These calculated values have been blurred a little, so none is exact.

For substitutional N on the O site next to an O-site vacancy in hexagonal lanthanum sesquioxide (remark: a level of N_O–v_O may be missing), the approximate HSE metastable E_c − ε(3+/2+) is 3.4 eV.
The approximate HSE data give the metastable E_c − ε(2−/3−) for substitutional Ca on the Hf site next to an interstitial F atom in monoclinic hafnium(IV) oxide (remark: Ca_Hf–F_i can rearrange into a lower defect) as 3.9 eV.
Our approximate HSE estimate of the metastable E_c − ε(5+/4+) for substitutional F on the O site next to substitutional N on the O site in monoclinic zirconium(IV) oxide (remark: F_O–N_O(+5) may not be converged) is 3.11 eV.
The metastable E_c − ε(2−/3−) that approximate HSE assigns to substitutional Si on the Hf site next to an O-site vacancy in monoclinic hafnium(IV) oxide is about 0.2 eV.
The metastable E_c − ε(3−/4−) that approximate HSE assigns to C on O's site next to Mg on Hf's site in HfZrO4 (Pc, an ordered alloy) is about 1.66 eV.
For substitutional F on the O site next to a Zr-site vacancy in monoclinic zirconium(IV) oxide (No. 14) (remark: the host may rearrange around F_O–v_Zr(0); F_O–v_Zr can rearrange into a lower defect), approximate HSE gives the metastable E_c − ε(0/−) as 3.42 eV.
With approximate HSE, the metastable E_c − ε(2+/+) for In on Hf's site next to N on O's site in monoclinic HfO2 (P21/c) is about 4.15 eV.
What does approximate HSE give for the metastable E_c − ε(0/−) of substitutional Si on the As site next to a Ga-site vacancy in zinc-blende gallium monoarsenide (No. 216) (remark: Si_As–v_Ga(0) can rearrange into a lower defect; Si_As–v_Ga can rearrange into a lower defect)? 0.17 eV.
The approximate HSE data give the metastable E_c − ε(0/−) for substitutional Mg on the Ti site next to an interstitial H atom in tetragonal strontium titanium trioxide (remark: sensitive to the host's soft mode; the perfect host can distort, which the reference lacks) as 2.88 eV.
System: Si on Y's site next to a vacancy of Y in cubic Y2O3 (Ia-3) (remark: the host may rearrange around Si_Y–v_Y(-4); Si_Y–v_Y(-4) may not be converged); functional: approximate HSE; metastable E_c − ε(3−/4−): about 0.70 eV.
With approximate HSE, the metastable E_c − ε(−/2−) for substitutional N on the O site next to an interstitial Cu atom in α-quartz silicon(IV) oxide (No. 154) (remark: the host may rearrange around N_O–Cu_i(-2)) is 1.6 eV.
